Surrogate-model predictions

Compound	Functional	Remark	Work of separation [J/m²]
ZrRh₃ (111) (Pm-3m) on top of TiTe₂ (0001) (P-3m1)	ML-predicted r²SCAN+rVV10	-	1.91
Pm-3m SrHg(110) on P-3m1 La2O2S(0001)	ML-predicted r²SCAN+rVV10	this method failed a lab check: work of separation	0.69
PrHg (110) (Pm-3m) on top of Sr₂Ru₃O₁₀ (10-1) (C2/m)	ML-predicted r²SCAN+rVV10	-	4.55
TaMoN (001) (P4/nmm) on top of Nb₃B₂ (110) (P4/mbm)	ML-predicted r²SCAN+rVV10	-	3.18